Estimates, from a fitted model

Columns: ML-estimated formation energy [eV/atom]; ML-estimated Debye temperature [kelvin]; ML-estimated melting point [K]; ML-estimated mean atomic volume [Å³]; ML-estimated incompressibility [GPa]
NBi$_{25}$O$_{39}$: -1.18 219 1095 16.58 56
CeNd2TaSeO6: -3.42 339 2210 15.80 120
CsGdS$_{6}$ (P2$_{1}$/c, no. 14): -1.12 199 947 26.4 22.0
Co$_{2}$O$_{3}$ (cobalt(III) oxide): -1.27 619 1777 8.95 236
CeCo11P: -0.22 371 1513 12.37 162
NF$_{4}$Gd(SO$_{4}$)$_{2}$: -1.93 251 564 13.90 27.9
RuSbS$_{4}$ (I4$_{1}$md, no. 109): -0.42 298 1107 19.51 64
K$_{9}$ZnCl$_{3}$O$_{16}$: -1.30 278 809 16.66 27.5
GaSiNi2: -0.44 337 1316 11.62 168
HfSe: -1.28 337 2428 19.07 141
OLa$_{2}$: -2.05 241 1841 24.2 62
NiPt$_{3}$ (P4/mmm, no. 123): -0.05 285 1769 14.09 254
Nb4Cu2O11 (C2/c): -2.42 413 1541 11.79 128
PdBr4: -0.26 130 423 28.5 14.6
Cs3AgTe2: -1.00 100 922 48.5 12.7
Pd$_{0.98}$TeAs$_{0.02}$ (P6$_{3}$/mmc, no. 194): -0.41 208 1137 21.2 94
Ti$_{4}$Fe$_{2}$O$_{11}$: -2.81 619 1817 11.41 180
K$_{4}$ZnF$_{6}$: -2.93 318 1013 16.75 35.0
H$_{4}$RePO$_{4}$: -1.31 283 620 10.64 23.7
Nb$_{6}$Pt$_{0.79}$Al$_{6.21}$: -0.49 454 1974 16.32 170
Nb$_{2}$Se$_{5}$: -0.81 216 1339 22.1 44.1
K6Dy2MnTe7: -1.28 153 1189 37.7 21.1
KZnH$_{3}$ (P2$_{1}$/c, no. 14): -0.24 297 551 15.51 16.5
Ag$_{2}$FeSe$_{4}$Sn: -0.31 179 978 25.8 48.0